In place of calculations or measurements, all entries below give a machine-learned model's estimate of what the named method would yield. Some random noise has been added.

Next is an interstitial Na atom at the plane of contact between V3Si and SiGe(001) (remark: an idealized interface), where surrogate r2SCAN puts the segregation energy per atom (most stable interface position minus a position inside the semiconductor) at about -0.85 eV.
Property: segregation energy (best interface site versus semiconductor bulk, negative values favour pile-up); system: interstitial Ta sitting between the Ta2C film and the Si(001) surface (remark: an idealized interface); surrogate r2SCAN value: about -2.4 eV.
If you need the solute segregation energy (energy with the dopant at its preferred interface site less that with it in the semiconductor) for the ErSb (rock salt)/Si(110) heterointerface hosting the Ga-on-Si substitution (remark: an idealized interface), surrogate r2SCAN gives -0.5 eV.
System: B on the Si sublattice sitting between the Ti3Rh5 film and the SiGe(110) surface (remark: an idealized interface); functional: surrogate r2SCAN; interface segregation energy (lowest-energy interface site minus semiconductor bulk site): about 0.1 eV.
Next is an interstitial Ta atom at the Yb/Si(111) interface (remark: an idealized interface), where surrogate r2SCAN puts the segregation energy per atom (most stable interface position minus a position inside the semiconductor) at about -1.8 eV.
The entry for one Zn atom in an interstitial position at an interface site in the amorphous Al2Mg2O5/Si(001) stack (remark: an idealized interface; a learned potential made the glass) records the surrogate r2SCAN minimum segregation energy (interface minus semiconductor interior, at the most favourable site) as -0.53 eV.
The surrogate r2SCAN dopant segregation energy for an interface between CaGe (CrB type) and Si(001) containing Sb on a host lattice site (remark: an idealized interface) is -1.3 eV.
Within surrogate r2SCAN, the segregation energy (best interface site versus semiconductor bulk, negative values favour pile-up) for one Sn atom in place of a host Si atom at the interface of NiB on Si(110) (remark: an idealized interface) comes to -0.3 eV.
The surrogate r2SCAN result for the segregation energy per dopant atom of an interstitial Sc atom placed at the YGa6-on-SiGe(001) interface (remark: an idealized interface) is -1.5 eV.
Within the surrogate r2SCAN approximation, the dopant segregation energy for Mg occupying one Si site at the interface of Si(110) with an overlayer of Hf2Au (remark: an idealized interface) takes the value -2.7 eV.
Checked the surrogate r2SCAN best-site segregation energy for an extra Al atom between lattice sites at the buried interface of Mg2La-covered Si(111) (remark: an idealized interface) and got -2.8 eV.
At the surrogate r2SCAN level, the interfacial segregation energy (energy at the preferred interface site, taking the semiconductor interior as zero) for an interstitial Ag atom sitting between the TiGa3 film and the Si(001) surface (remark: an idealized interface) is about -1.7 eV.
Within the surrogate r2SCAN approximation, the interface segregation energy for a single Sn atom replacing Si at the junction of amorphous SiO1.22N0.52 and Si(001) (remark: an idealized interface; a learned potential made the glass) takes the value about -0.6 eV.
Using surrogate r2SCAN, we find that the interface segregation energy (referenced to the dopant inside the semiconductor, negative if the best interface site attracts it) for an interface between amorphous Hf0.6Mg0.4O1.6 and Si(001) containing the Sc_i defect (remark: an idealized interface; a learned potential made the glass) is about -4.2 eV.
Evaluating the segregation energy for a single B atom replacing Si at an interface site in the amorphous La0.6Sc0.4O1.5/SiGe(001) stack (remark: an idealized interface; a learned potential made the glass) with surrogate r2SCAN gives about -0.7 eV.
The segregation energy (dopant energy at the best interface site minus that inside the semiconductor) obtained with surrogate r2SCAN for an interface between Cu2As and Si(001) containing one Ge atom in place of a host Si atom (remark: an idealized interface) is -0.3 eV.
